According to ML-r2SCAN, the Eu3TaO6 (0001) surface (space group R-3, rhombohedral) has an E_surf of 0.9 J/m^2.
According to ML-r2SCAN, the BaLa4Mn5O15 (001) surface (space group C2/m, monoclinic) has an E_surf of 1.3 J/m^2.
According to ML-r2SCAN, the Ba3TiCd12O17 (10-10) surface (space group P-6m2, hexagonal) has an E_surf of 0.9 J/m^2.
At the ML-r2SCAN level, the (111) surface of AlZr31N32 (space group Pm-3m) shows an E_surf of 2.2 J/m^2.
According to ML-r2SCAN, the (112) surface of GeIr3 (space group P-4m2) has an E_surf of 2.1 J/m^2.
According to ML-r2SCAN+rVV10, the Li2ZnGeS4 (010) surface (space group Pc, monoclinic) has an E_surf of 0.5 J/m^2.
At the ML-r2SCAN+rVV10 level, the (20-1) surface of YHf2TiTe5Se4 (space group C2/m) shows an E_surf of 0.2 J/m^2.
According to ML-r2SCAN, the InOs4 (011) surface (space group Pnma, orthorhombic) has an E_surf of 1.9 J/m^2.